Crystal  Space group  Case  Theory  Remark  Result
Ga₄NbMnSr₂O₁₂  P1̄, #2  -  ML-r2SCAN+U  -  shear modulus of elasticity 48.2 GPa
amorphous B₀.₈Ba₀.₂O₁.₀₂N₀.₂₅/monolayer molybdenum diselenide gate stack  -  -  ML-r2SCAN with hybrid band edges  a learned potential made the glass; this method failed a lab check  conduction band offset of B₀.₈Ba₀.₂O₁.₀₂N₀.₂₅ with respect to MoSe₂ 2.86 eV
amorphous (Al₂O₃)₀.₃₄₂(HfO₂)₀.₄₉₇(SiO₂)₀.₁₆₁  -  -  ML-r2SCAN with HSE06's shift  a learned potential made the glass; this method failed a lab check  estimated Tauc band gap 5.90 eV
yttrium oxyiodide  P4/nmm, #129  -  ML-DFT (r2SCAN)  -  compression modulus 26.5 GPa
PbCs₆Br₈  R3̄, #148  -  ML-r2SCAN+rVV10  -  electron band mass 2.70 m₀
MnFeAlS4  P4122  (111) surface  ML-DFT (r2SCAN)  -  valence band maximum below the vacuum level 5.55 eV
amorphous Al62Sr29Ti9 oxide  -  -  ML-r2SCAN+rVV10  a learned potential made the glass  E 89 GPa
Cu₂PtSr₂  Immm, #71  -  ML-DFT (r2SCAN)  -  estimated energy gap 0.00 eV
yttrium(0001)/monolayer MoSSe (S side down) contact  -  -  ML-r2SCAN+rVV10  -  work of adhesion W_adh for rigid separation 2.52 J/m^2
Au₂Ta₄CN  P3̄m1, #164  -  ML-DFT (r2SCAN)  -  estimated energy gap 0.00 eV
BaWO4  P21/c  Pm on Ba's site  ML-hybrid DFT (HSE06)  further charges may be stable; 4f levels left out  (1+/0) donor level above the valence band 4.25 eV
W₆InO₆  P3̄1m, #162  (112̄0)-oriented surface  ML-DFT (r2SCAN)  -  E_surf 1.55 J/m^2
SrBa₃O₄  Cmmm, #65  substitutional K impurity at the Ba site  ML-hybrid DFT (HSE06)  further charges may be stable  (0/1-) acceptor level above the valence band 0.13 eV
Cu2Ge  P-3m1  -  ML-r2SCAN+D4  -  compression modulus 125 GPa
niobium(110)/lanthanum gallate (120) stack  -  -  ML-r2SCAN+rVV10 with HSE06 band edges  -  electron injection barrier 1.74 eV
YO₂  C2/c, #15  -  ML-hybrid DFT (HSE06)  -  optical dielectric constant 3.63
C7H13P3  P-1  -  ML-r2SCAN+rVV10  -  shear modulus of elasticity 5.2 GPa
Sr₂BaGe₄  Immm, #71  -  ML-DFT (r2SCAN)  -  shear modulus of elasticity 28.7 GPa
In₁₅Cd₈IrGe₈As₃₂  I4̄, #82  -  ML-r2SCAN+rVV10  -  estimated energy gap 0.00 eV
P3̄m1 CaO₂H₂(0001)/I4̄2d CuBS₂(101) interface  -  -  ML-r2SCAN+rVV10  this method failed a lab check  ideal work of separation 0.55 J/m^2
La₄Rh₃ on top of aluminum nitride (0001̄)  -  -  ML-DFT (r2SCAN)  -  interfacial energy σ 1.51 J/m^2
amorphous (SiO₂)₀.₄₄₇(B₂O₃)₀.₁₆₄(Al₂O₃)₀.₁₅₁(ZrO₂)₀.₂₃₇  -  -  ML-r2SCAN+rVV10  a learned potential made the glass  density 2.90 g/cc
P3̄m1 GST(0001)/Pnma strontium stannate (010) interface  -  -  ML-r2SCAN+rVV10  this method failed a lab check  ideal work of separation 0.49 J/m^2
Ga(010) on LiYF4(101) (scheelite structure)  -  -  ML-r2SCAN+rVV10  this method failed a lab check  ideal work of separation 0.32 J/m^2